Crystal & Space group & Theory & Birefringence \\
\hline
Hg6Te2O7 & P-1, no. 2 & ML-HSE06 & 0.274 \\